{"compound": "interface between crystalline IrTa and HfSiO4, with 7 interfacial O atoms per nm²", "method": "ML-DFT (r2SCAN)", "remark": "a learned potential made the glass; this method failed a lab check", "effective work function [eV]": 5.19}